Predictions of a model fitted to DFT for possibly hypothetical materials:

compound	space group	system	method	remark	result
Mg0.125Zn0.875O/GaN heterojunction on GaN(10−10)	-	-	ML-HSE06 + spin-orbit coupling	this method failed a lab check	valence band lineup (first layer measured from the second layer) 0.0 eV
TlAg2AsSe3S	Cm	-	ML-r2SCAN+rVV10	-	hole effective mass m_h* 0.6 m_0
AuNi3Mn2Ca2	P4/mmm	-	ML-r²SCAN	-	Drude plasma energy ħΩ_p 3.7 eV
ScGeAl2	P6_3/mmc	(0001)-oriented surface	ML-r²SCAN	-	E_surf 1.1 J/m2